Crystal	Space group	Method	Remark	Result
film of V2Ga5 on AlGaAs2(001)	-	ML-r2SCAN with HSE06 band edges	this method failed a lab check	electron injection barrier 0.90 eV
Ca3NiTe6Os2O23	C2/m	ML-r²SCAN	-	estimated bandgap energy 0.59 eV
Ra2CoO5 (radium cobalt oxide)	Pna2_1	ML-r²SCAN	-	bulk modulus 55 GPa
interface of K0.5Na0.5TaO3 with Ba0.5Sr0.5Hf0.5Ge0.5O3, pseudomorphic on Ba0.5Ca0.5Sn0.75Ti0.25O3(001)	-	an ML model of a dielectric-dependent hybrid+SOC	this method failed a lab check	conduction band offset ΔEc (positive if lower in the first layer) 2.70 eV